{"formula": "Cu(111) on YF3(111) (β-YF3 structure)", "xc": "ML-r²SCAN+rVV10", "remark": "this method failed a lab check", "separation work [J m-2]": 0.54}
{"formula": "BaSi", "sg": "P212121", "case": "(102) surface", "xc": "ML-DFT-r2SCAN", "surface energy per unit area [J m-2]": 0.53}
{"formula": "IrPd4Al", "sg": "Cmmm, no. 65", "case": "neutral V_Ir, Ir-rich", "xc": "ML-DFT-r2SCAN", "formation enthalpy [eV]": 1.08}
{"formula": "Cu3Sn2Bi2", "sg": "C2/m, no. 12", "xc": "ML-r²SCAN+rVV10", "estimated band gap [eV]": 0.00}
{"formula": "tantalum containing dissolved tin at 700 kelvin", "xc": "ML-DFT-r2SCAN", "ΔG_seg at grain boundaries [eV]": -0.44}
{"formula": "InSiTe", "sg": "R-3m, no. 166", "case": "Bi_Te, in the growth that favours it most", "xc": "ML-r²SCAN+rVV10 with HSE06 band edges", "remark": "further charges may be stable", "formation energy (EF = Eg/2) [eV]": 0.52}
{"formula": "MoSi2", "sg": "P6222", "case": "P on Si's site, in the growth that favours it most", "xc": "ML-r²SCAN with HSE06 band edges", "remark": "further charges may be stable", "formation energy (EF = Eg/2) [eV]": 1.13}
{"formula": "ordered WTeSe0.5S0.5", "sg": "P-1, no. 2", "xc": "ML-r²SCAN+rVV10", "K0 [GPa]": 45.0}
{"formula": "cubic HfRu (100) on hexagonal PtSn (10-11)", "xc": "ML-r²SCAN+rVV10", "remark": "this method failed a lab check", "ideal work of separation (W_sep) [J m-2]": 3.91}
{"formula": "Al0.1875Ga0.8125As/In0.25Al0.75P interface (substrate: In0.5625Al0.4375As(001))", "xc": "ML-HSE06 with spin–orbit coupling", "remark": "this method failed a lab check", "CBM of In0.25Al0.75P relative to Al0.1875Ga0.8125As [eV]": 0.11}
{"formula": "Sb(0001) on Pd2Si(11−21) (Fe2P structure)", "xc": "ML-r²SCAN+rVV10", "remark": "this method failed a lab check", "separation work [J m-2]": 1.16}
{"formula": "fcc Al (100)/wurtz-stannite Cu2ZnSiS4 (110) contact", "xc": "ML-r²SCAN+rVV10 with HSE06 band edges", "remark": "this method failed a lab check", "φBn [eV]": 1.47}
{"formula": "CaYMn2O6", "sg": "P-6m2, no. 187", "xc": "ML-r²SCAN+U", "intraband plasma frequency [eV]": 2.67}
{"formula": "ScPO3", "sg": "C2/c", "case": "at 300 K", "xc": "ML-DFT-r2SCAN", "phonon thermal conductivity of the isotopically pure crystal [W m-1 K-1]": 6.4}
{"formula": "NbCr2 on Ge(110)", "xc": "ML-DFT-r2SCAN", "interfacial energy per unit area (γ_int) [J m-2]": 0.65}
{"formula": "Si0.48Al0.4La0.12O1.001N0.493 glass", "xc": "ML-r²SCAN+rVV10", "remark": "a learned potential made the glass", "material density [g/cm³]": 3.46}